Surrogate-model predictions

ML-HSE06 gives Ca at a site normally held by Hf directly beside one W atom in place of a host Hf atom in polar orthorhombic HfO2 (remark: shallow levels aren't counted) a ε(-2/-3) referenced to the valence band edge of 5.13 eV.